Surrogate-model predictions

| Formula | Functional | Remark | Interface separation energy [J m⁻²] |
|---|---|---|---|
| FeNi3(111) [Pm-3m] on Sb2Te3(0001) [R-3m] | ML-r²SCAN+rVV10 | this method failed a lab check: work of separation | 1.49 |
| Fd-3m LuIr2(110) on Fm-3m Ni(110) | ML-r²SCAN+rVV10 | - | 3.91 |
| Mo5Si3(100) [I4/mcm] on Ag(110) [Fm-3m] | ML-r²SCAN+rVV10 | - | 2.62 |
| MoO2(10-1) [P21/c] on BaNiO3(10-10) [P63/mmc] | ML-r²SCAN+rVV10 | this method failed a lab check: work of separation | 0.56 |